| Crystal | Symmetry | System | Theory | Remark | Result |
|---|---|---|---|---|---|
| InSnTaS6 | P312 | S-site vacancy (V_S), growth conditions giving the lowest defect formation energy | ML-r2SCAN+rVV10 with HSE06 band edges | further charges may be stable | defect formation energy at mid-gap 0.26 eV |
| CsRb7Gd8Te16 | P-3m1 | interstitial H atom (H_i) | an ML model of the study of a defect (r2SCAN+rVV10, against HSE06's band edges) | further charges may be stable | defect formation energy E_f (EF at midgap, most favorable chemical potentials) 1.55 eV |
| TlTc3Se4Cl2 | P-1 | interstitial H, in the growth that favours it most | ML-r2SCAN+rVV10 with HSE06 band edges | further charges may be stable | defect formation energy at mid-gap 1.45 eV |
| Ba2CdSe3 | Cc | interstitial Ba (Ba_i), growth conditions giving the lowest defect formation energy | ML-r2SCAN+rVV10 with HSE06 band edges | further charges may be stable | defect formation energy at mid-gap 2.27 eV |
| Pa3Rh3Sb4 | I-43d | Sb-site vacancy (V_Sb), growth conditions giving the lowest defect formation energy | ML-r2SCAN with HSE06 band edges | further charges may be stable | defect formation energy at mid-gap 2.18 eV |
| La2MoO6 | Pmn2_1 | interstitial H atom (H_i), growth conditions giving the lowest defect formation energy | ML-r2SCAN with HSE06 band edges | further charges may be stable | defect formation energy at mid-gap -0.22 eV |
| Mo3S2Se4 | P-6m2 | Mo vacancy, in the growth that favours it most | ML-r2SCAN+rVV10 with HSE06 band edges | further charges may be stable | defect formation energy at mid-gap 3.51 eV |
| Mg2CdZnSe4 | I-42m | In dopant on a Cd site (In_Cd), growth conditions giving the lowest defect formation energy | ML-r2SCAN+rVV10 with HSE06 band edges | further charges may be stable | defect formation energy at mid-gap -0.21 eV |